Estimates for ideal, clean interfaces

1. interface between Zr(0001) and BeAl$_{2}$O$_{4}$(101): surrogate r²SCAN+rVV10 (remark: this method failed a lab check: a work of adhesion's change between two substrates) interfacial work of separation 2.27 J/m^2
2. P-62m Pd2Si(11-21) on P-3m1 Tm2O2S(01-11): surrogate r²SCAN+rVV10 (remark: this method failed a lab check: work of separation) interfacial work of separation 1.44 J/m^2